Properties predicted by machine learning (not first-principles results)

MgTaNbO6 [Cm], neutral V_Ta, Ta-rich chemical potentials | ML-r2SCAN+U | E_form 15.59 eV
monolayer PbI2 on a Rh(111) electrode | ML-r2SCAN+rVV10 with HSE06 band edges (remark: this method failed a lab check) | Schottky barrier to the conduction band 0.19 eV
Mg8MnInCo2O14 [Pmm2] | ML-r2SCAN+U | CBM effective mass 2.44 m₀
Sc4InC2S [P-6m2] | ML-r2SCAN | predicted bandgap 0.00 eV